Compound  Symmetry  Functional  C33 [GPa]
Ba2SrSnS4  P2/m, monoclinic  ML-r2SCAN+rVV10  81
CrAgAs  P-62m  ML-r²SCAN  118
CrCoSb  P4/nmm, tetragonal  ML-r²SCAN  175
Sc2Co2Sn2C  C2/m, monoclinic  ML-r²SCAN  158
LiNb2InSe4  P2/c, monoclinic  ML-r2SCAN+rVV10  117
CaIrCu  Imma, orthorhombic  ML-r²SCAN  177
Pu6Zr3Se5S8  R3, rhombohedral  ML-r2SCAN+rVV10  109
Sc4Fe2NiBe  R-3m, rhombohedral  ML-r²SCAN  153